CdNi2TeS4 (P1, #1)
functional: ML-DFT (r2SCAN)
electronic permittivity by r2SCAN: 14.1

SnGa2CdAs4 (I-4, #82)
functional: ML-r2SCAN and r2SCAN+rVV10
electronic permittivity: 13.6